Estimated by a model fitted to DFT

| Crystal | Theory | W$_{sep}$ [J/m²] |
|---|---|---|
| Ca$_{2}$Ta$_{2}$O$_{7}$(100)/tetragonal ZrO$_{2}$(001) interface | ML-predicted r2SCAN+rVV10 | 1.6 |